Output of a DFT surrogate for possibly hypothetical materials

| compound | symmetry | functional | result |
|---|---|---|---|
| SnTi3O8 | P2, no. 3 | ML-r²SCAN | electronic permittivity by r2SCAN 5.79 |
| V12MoAl3 | R-3c, no. 167 | ML-r²SCAN | bulk modulus 161 GPa |